1. Ba6S23Bi (I-4), (101) surface: ML-r2SCAN meta-GGA surface energy per unit area 0.3 J/m2